CrSi2-type TaGe2(0001)/trigonal La2O2S(0001) stack
functional: ML-r²SCAN+rVV10 with HSE06 band edges
remark: this method failed a lab check
Schottky barrier to the conduction band: 1.23 eV

TiSi2(001) (Cmcm)/cubic SrO(100) stack
functional: ML-r²SCAN+rVV10 with HSE06 band edges
remark: this method failed a lab check
Schottky barrier to the conduction band: 1.40 eV

Fm-3m Cu(110) on P42/m La2Pd2O5(111)
functional: ML-r²SCAN+rVV10 with HSE06 band edges
remark: this method failed a lab check
Schottky barrier to the conduction band: 0.89 eV

MgCu2-type YNi2(110)/hexagonal MoTe2(0001) stack
functional: ML-r²SCAN+rVV10 with HSE06 band edges
remark: this method failed a lab check
Schottky barrier to the conduction band: 0.41 eV

orthorhombic Ti3B4(001)/tetragonal InGaP2(100) [zincblende (110)] stack
functional: ML-r²SCAN+rVV10 with HSE06 band edges
remark: this method failed a lab check
Schottky barrier to the conduction band: 0.94 eV

tetragonal Ti5Te4(110)/cubic Ge(110) stack
functional: ML-r²SCAN+rVV10 with HSE06 band edges
remark: this method failed a lab check
Schottky barrier to the conduction band: 0.78 eV

Fm-3m Au(100) on F-43m BP(110), fit 2
functional: ML-r²SCAN+rVV10 with HSE06 band edges
remark: this method failed a lab check
Schottky barrier to the conduction band: 1.25 eV

orthorhombic CaAg(111)/cubic NaBr(100) stack
functional: ML-r²SCAN+rVV10 with HSE06 band edges
remark: this method failed a lab check
Schottky barrier to the conduction band: 0.76 eV

pyrite CuS2(100)/orthorhombic perovskite YScO3(110) stack
functional: ML-r²SCAN+rVV10 with HSE06 band edges
remark: this method failed a lab check
Schottky barrier to the conduction band: 4.35 eV

rhombohedral Pt2Te3(0001)/tetragonal GeO2(100) stack
functional: ML-r²SCAN+rVV10 with HSE06 band edges
remark: this method failed a lab check
Schottky barrier to the conduction band: -0.11 eV

Cu3Au-type HfIr3(111)/rhombohedral Y6WO12(11-20) stack
functional: ML-r²SCAN+rVV10 with HSE06 band edges
remark: this method failed a lab check
Schottky barrier to the conduction band: 1.28 eV

face-centered cubic Pt(111)/orthorhombic La4O4Se3(110) stack
functional: ML-r²SCAN+rVV10 with HSE06 band edges
remark: this method failed a lab check
Schottky barrier to the conduction band: 1.23 eV

Fm-3m Cu(100) on P4/mbm KAlF4(001)
functional: ML-r²SCAN+rVV10 with HSE06 band edges
remark: this method failed a lab check
Schottky barrier to the conduction band: 5.48 eV

CsCl-type YAg(111)/trigonal Hf2N2S(0001) stack, fit 2
functional: ML-r²SCAN+rVV10 with HSE06 band edges
remark: this method failed a lab check
Schottky barrier to the conduction band: -0.09 eV

cubic Mo3Ga(100)/rhombohedral Tl2O(0001) stack
functional: ML-r²SCAN+rVV10 with HSE06 band edges
remark: this method failed a lab check
Schottky barrier to the conduction band: -0.14 eV

Pnma IrSi(010) on Pnma SrCaSi(001)
functional: ML-r²SCAN+rVV10 with HSE06 band edges
remark: this method failed a lab check
Schottky barrier to the conduction band: 0.49 eV

body-centered cubic K(100)/anti-K2NiF4-type Ca4Bi2O(001) stack
functional: ML-r²SCAN+rVV10 with HSE06 band edges
remark: this method failed a lab check
Schottky barrier to the conduction band: 0.06 eV

cubic Nb3Pt(111)/hexagonal K3As(0001) stack
functional: ML-r²SCAN+rVV10 with HSE06 band edges
remark: this method failed a lab check
Schottky barrier to the conduction band: -0.39 eV

hexagonal TaS2(0001)/hexagonal BeO(10-10) stack
functional: ML-r²SCAN+rVV10 with HSE06 band edges
remark: this method failed a lab check
Schottky barrier to the conduction band: 5.58 eV

Fm-3m Ir(100) on I-42d AgInTe2(110)
functional: ML-r²SCAN+rVV10 with HSE06 band edges
remark: this method failed a lab check
Schottky barrier to the conduction band: -0.08 eV

full-Heusler Co2FeAl(111)/hexagonal LiO(0001) stack
functional: ML-r²SCAN+rVV10 with HSE06 band edges
remark: this method failed a lab check
Schottky barrier to the conduction band: 3.00 eV

orthorhombic PdSi(011)/hexagonal AlN(10-10) stack
functional: ML-r²SCAN+rVV10 with HSE06 band edges
remark: this method failed a lab check
Schottky barrier to the conduction band: 2.67 eV

Pm-3m LaPb3(110) on Pnma Sb2Se3(100)
functional: ML-r²SCAN+rVV10 with HSE06 band edges
remark: this method failed a lab check
Schottky barrier to the conduction band: 0.18 eV

cubic YPt3(100)/wurtz-stannite Cu2MgSiSe4(110) stack
functional: ML-r²SCAN+rVV10 with HSE06 band edges
remark: this method failed a lab check
Schottky barrier to the conduction band: 1.15 eV

face-centered cubic Au(100)/α-GaF3(01-12) stack
functional: ML-r²SCAN+rVV10 with HSE06 band edges
remark: this method failed a lab check
Schottky barrier to the conduction band: 0.40 eV

Fm-3m NbC(100) on Fm-3m CaF2(111)
functional: ML-r²SCAN+rVV10 with HSE06 band edges
remark: this method failed a lab check
Schottky barrier to the conduction band: 2.73 eV

hexagonal Re(0001)/6H SiC(10-10) stack
functional: ML-r²SCAN+rVV10 with HSE06 band edges
remark: this method failed a lab check
Schottky barrier to the conduction band: 1.48 eV

Fddd TiSi2(010) on Immm Li2PdO2(001)
functional: ML-r²SCAN+rVV10 with HSE06 band edges
remark: this method failed a lab check
Schottky barrier to the conduction band: 0.95 eV

orthorhombic ScGe2(010)/orthorhombic perovskite BaTiO3(010) stack
functional: ML-r²SCAN+rVV10 with HSE06 band edges
remark: this method failed a lab check
Schottky barrier to the conduction band: 0.14 eV

cubic YP(100)/defect chalcopyrite ZnAl2Se4(001) stack, fit 2
functional: ML-r²SCAN+rVV10 with HSE06 band edges
remark: this method failed a lab check
Schottky barrier to the conduction band: 1.88 eV

orthorhombic Mo2C(010)/cubic RbBr(100) stack
functional: ML-r²SCAN+rVV10 with HSE06 band edges
remark: this method failed a lab check
Schottky barrier to the conduction band: 1.02 eV

face-centered cubic Pb(110)/tetragonal CuGaSe2(103) stack, fit 2
functional: ML-r²SCAN+rVV10 with HSE06 band edges
remark: this method failed a lab check
Schottky barrier to the conduction band: 0.67 eV